Estimates from a network trained on simulations for real and hypothetical materials.

According to ML-DFT (PBEsol), the MgSc5O8(100) surface (F-43m) has an E_vac − EF of 2.6 eV. At the ML-r2SCAN+rVV10 with HSE06 band edges level, a film of Cu3Ge(001) (Pmmn) on TiPtSn(100) (F-43m) (remark: this method failed a lab check) shows an electron barrier height of 0.7 eV. According to ML-r2SCAN+rVV10 with HSE06 band edges, a ZrC(100) contact to single-layer MoS2 (remark: this method failed a lab check) has an electron barrier height of 0.2 eV. At the ML-DFT (r2SCAN) level, a-Ta-Ni (41 at.% Ni, balance Ta) (remark: a learned potential made the glass; the modulus is about 15% above a fully relaxed glass's) shows an elastic modulus (E) of 146 GPa. According to ML-DFT (r2SCAN), the O impurity in Au at T = 650 K has a grain boundary segregation free energy of -0.4 eV. According to ML-hybrid DFT (HSE06), Ac2MgZrO6 (P2_1/c) (remark: without LO-TO splitting) has an ω_max(Γ) of 695 cm⁻¹. According to ML-DFT (r2SCAN), non-crystalline HfLaON (32.9 at.% Hf, 3.2 at.% La, 50.5 at.% O and 13.4 at.% N) (remark: a learned potential made the glass) has an εs of 22. At the ML model of a learned potential level, non-crystalline Se-Ge-S-Sb (18 at.% Ge, 14 at.% S and 13 at.% Sb, balance Se) shows a density of 4.1 g/cm^3. According to ML-DFT (r2SCAN), Ca2InAl2Si3O12F (P2_1/m) has a me* of 0.5 m0. According to ML-DFT (r2SCAN), the PaBiMnTeO6(10-2) surface (P2_1) has an E_vac − E_VBM of 4.7 eV. According to ML-DFT (r2SCAN), the Sr4Ir7As6(211) surface (Im-3m) has an E_vac − EF of 3.1 eV. According to an ML model of the study of a defect (r2SCAN+rVV10, against HSE06's band edges), Pt on Sb's site in BiSb7Te12 (C2/m) (remark: further charges may be stable) has an E_form (mid-gap Fermi level, growth conditions favoring the defect) of 1.1 eV. At the ML-DFT (r2SCAN) level, Zr3Ru4Zn (R-3m) shows a bulk modulus K of 193 GPa. According to ML-r2SCAN+rVV10, non-crystalline C-W-H (19 at.% W and 4 at.% H, balance C, ρ = 2.482 g/cm³) (remark: a learned potential made the glass) has an elastic modulus (E) of 328 GPa. According to ML-r2SCAN+rVV10, a Cu(110) contact to single-layer BiOBr has an unrelaxed work of adhesion of 0.5 J/m^2. At the ML-r2SCAN+rVV10 with HSE06 band edges level, a film of TaB(001) (Cmcm) on LaAsTe(101) (Pnma) (remark: this method failed a lab check) shows an electron barrier height of 0.1 eV. At the ML-DFT (r2SCAN) level, Rb2Ca9Cr2Hg3O25 (Pnma) shows a me* of 17 m0. According to ML-DFT (r2SCAN), the (111) surface of TaSn2 (Cmmm) has a surface energy σ of 1.0 J/m^2. At the ML-DFT (r2SCAN) level, Rb4BaU3O12 (Im-3m) shows a hole effective mass of 2.2 m0. At the ML-r2SCAN with HSE06 band edges level, In on Cd's site in Cu2CdGeSe2S2 (Fmm2) (in the growth that favours it most) (remark: further charges may be stable) shows a formation energy with the Fermi level at midgap of 0.3 eV. At the ML-r2SCAN+rVV10 level, F-43m CdTe(110) on Pnma Sr2Si(001) (remark: this method failed a lab check) shows a work per unit area to separate the interface into two free surfaces of 1.1 J/m^2. At the ML-DFT (r2SCAN) level, SrRh6Ga2 (P-3m1) shows a shear modulus G of 54 GPa. At the ML-DFT (r2SCAN) level, the Ni2MnSb(100) surface (Fm-3m) shows an E_vac − EF of 4.4 eV. At the ML-r2SCAN+rVV10 level, Im-3m Cr(111) on I4/mmm Bi2O2Se(112) (remark: this method failed a lab check) shows a work per unit area to separate the interface into two free surfaces of 2.6 J/m^2.